Rough figures, taken from calculations and perturbed at random.

The predicted pairing energy for (C<sub>N</sub>–V<sub>Al</sub>)<sup>+2</sup> from C<sub>N</sub><sup>+1</sup> + V<sub>Al</sub><sup>+1</sup> (> 0 is attractive) for carbon replacing nitrogen complexed with an aluminum monovacancy in AlN (remark: C_N–v_Al(+2) can rearrange into a lower defect; C_N–v_Al(+2) may not be converged; C_N–v_Al can rearrange into a lower defect; v_Al can rearrange into a lower defect), using approximate DFT-r2SCAN, is about 4.93 eV.
Note on N on O's site next to Ta on Hf's site in monoclinic HfO2 (P21/c): pairing energy for (N<sub>O</sub>–Ta<sub>Hf</sub>)<sup>0</sup> from N<sub>O</sub><sup>-1</sup> + Ta<sub>Hf</sub><sup>+1</sup> (> 0 is attractive) with approximate PBE0 is about 0.8 eV.
For C on O's site next to C on O's site in α-Al2O3 (R-3c) (remark: C_O–C_O(+8) may not be converged; the host may rearrange around C_O–C_O(+8); C_O(+6) may not be converged; a level of C_O–C_O may be missing), approximate DFT-HSE06 gives the pairing energy for Fermi level at the valence band maximum (> 0 is attractive) as about -6.7 eV.
The table lists the approximate DFT-r2SCAN pairing energy for (As<sub>Si</sub>–Ga<sub>Si</sub>)<sup>+1</sup> from As<sub>Si</sub><sup>+1</sup> + Ga<sub>Si</sub><sup>0</sup> (> 0 is attractive) for arsenic replacing silicon complexed with gallium replacing silicon in alpha-quartz SiO<sub>2</sub> (P3<sub>2</sub>21, trigonal) as 0.6 eV.
In the approximate DFT-HSE06 description of carbon replacing nitrogen complexed with manganese replacing gallium in GaN, the pairing energy for Fermi level in the middle of the gap (> 0 is attractive) is 0.80 eV.
For the pairing energy for Fermi level at the host's own trapped hole's level (> 0 is attractive) of titanium replacing gallium complexed with a native oxygen interstitial in monoclinic Ga<sub>2</sub>O<sub>3</sub>, approximate DFT-HSE06 yields -0.59 eV.
The table lists the approximate DFT-r2SCAN pairing energy for (C<sub>O</sub>–Ti<sub>Zr</sub>)<sup>-3</sup> from C<sub>O</sub><sup>-2</sup> + Ti<sub>Zr</sub><sup>-1</sup> (> 0 is attractive) for carbon replacing oxygen complexed with titanium replacing zirconium in monoclinic ZrO<sub>2</sub> (P2<sub>1</sub>/c, monoclinic) (remark: some electrons of C_O–Ti_Zr(-3) may be the host's own) as about -0.44 eV.
Question: For a silicon-on-nitrogen antisite complexed with a hydrogen interstitial defect in beta-Si<sub>3</sub>N<sub>4</sub>, what is the pairing energy for Fermi level at the conduction band minimum (> 0 is attractive) in approximate DFT-HSE06? Answer: 0.0 eV.
